Machine-learning estimates, not calculations

[ML-predicted r2SCAN+rVV10] rock-salt LiI(100) on hexagonal AlN(10-10): ideal work of separation (W_sep) = 0.76 J/m2
[ML-predicted r2SCAN+rVV10] hexagonal SrAg5(10-10) on rhombohedral Al4C3(0001) (remark: this method failed a lab check: work of separation): ideal work of separation (W_sep) = 1.03 J/m2
[ML-predicted r2SCAN+rVV10] tetragonal BaHfN2(001) on cubic CdTe(100): ideal work of separation (W_sep) = 0.84 J/m2
[ML-predicted r2SCAN+rVV10] Pm-3m NdB6(111) on Pm-3m YbHg(111): ideal work of separation (W_sep) = 1.6 J/m2
[ML-predicted r2SCAN+rVV10] tetragonal AgGaS2(110) on rhombohedral RbTmO2(10-11): ideal work of separation (W_sep) = 0.83 J/m2
[ML-predicted r2SCAN+rVV10] rhombohedral MgB9N(0001) on orthorhombic BaBr2(001): ideal work of separation (W_sep) = 0.53 J/m2
[ML-predicted r2SCAN+rVV10] tetragonal MoO2(100) on cubic Cs2PbCl6(111) (remark: this method failed a lab check: work of separation): ideal work of separation (W_sep) = 0.21 J/m2
[ML-predicted r2SCAN+rVV10] cubic LuS(100) on pyroxene-type BiGaO3(001) (remark: this method failed a lab check: work of separation): ideal work of separation (W_sep) = 1.42 J/m2